ML estimates for possibly hypothetical materials (not first-principles results).

Crystal & Theory & Remark & DC dielectric constant \\
\hline
amorphous In74Ag17Sn9 oxide & ML-r2SCAN & a learned potential made the glass & 16.5 \\
amorphous Te74Ba16Bi10 oxide & ML-r2SCAN & a learned potential made the glass & 20.2 \\
hafnium-cobalt amorphous alloy (75 at.% Hf and 25 at.% Co, ρ = 2.564 g/cm³) & ML-r2SCAN & a learned potential made the glass & 17.4 \\
amorphous Si86Hf14 oxide & ML-r2SCAN & a learned potential made the glass & 4.78 \\
a-Zr–Ni–Ta–N (45 at.% Zr, 7 at.% Ni, 5 at.% Ta and 43 at.% N, ρ = 2.835 g/cm³) & ML-r2SCAN & a learned potential made the glass & 18.5 \\
amorphous Ge26Sb7Se54S13 & ML-r2SCAN & a learned potential made the glass & 9.3 \\
a-LaTiO$_x$ (La:Ti = 86:14) & ML-r2SCAN & a learned potential made the glass & 25.9 \\
a-ScBiO$_x$ (Sc:Bi = 69:31) & ML-r2SCAN & a learned potential made the glass & 23.1 \\
a-Zr$_{0.72}$Ge$_{0.19}$Bi$_{0.09}$O$_x$ & ML-r2SCAN & a learned potential made the glass & 20.4 \\
amorphous Ca63In32S5 oxide & ML-r2SCAN & a learned potential made the glass & 13.8 \\
a-Sn$_{0.53}$In$_{0.2}$Si$_{0.2}$Ga$_{0.07}$O$_x$ & ML-r2SCAN & a learned potential made the glass & 12.4 \\
a-Ga$_{0.54}$Si$_{0.46}$O$_x$ & ML-r2SCAN & a learned potential made the glass & 6.97 \\
amorphous Bi54Pb32Co14 oxide & ML-r2SCAN & a learned potential made the glass & 21.3 \\
amorphous Al76P24 oxide & ML-r2SCAN & a learned potential made the glass & 6.71 \\
amorphous Ni64Sc25Zn11 oxide & ML-r2SCAN & a learned potential made the glass & 14.7 \\
amorphous Mg39Si32Ti19Hf10 oxide & ML-r2SCAN & a learned potential made the glass & 10.9 \\
amorphous Si77Te23 oxide & ML-r2SCAN & a learned potential made the glass & 5.86 \\
amorphous Si35Ge9Te56 & ML-r2SCAN & a learned potential made the glass & 12.2 \\
a-KSiO$_x$ (K:Si = 87:13) & ML-r2SCAN & a learned potential made the glass & 9.5 \\
amorphous Al60Si28Hf12 oxynitride with 28% N & ML-r2SCAN & a learned potential made the glass & 9.5 \\
a-La$_{0.49}$Ba$_{0.39}$Lu$_{0.12}$O$_x$ & ML-r2SCAN & a learned potential made the glass & 20.2 \\
a-Si–Te–S (23 at.% Si, 72 at.% Te and 5 at.% S) & ML-r2SCAN & a learned potential made the glass & 15.0 \\
amorphous Ti57B24Li19 oxide & ML-r2SCAN & a learned potential made the glass & 18.1 \\
a-Si-Lu-O-N (cation ratio Si:Lu = 95:5, N/(N+O) = 0.31) & ML-r2SCAN & a learned potential made the glass & 5.70 \\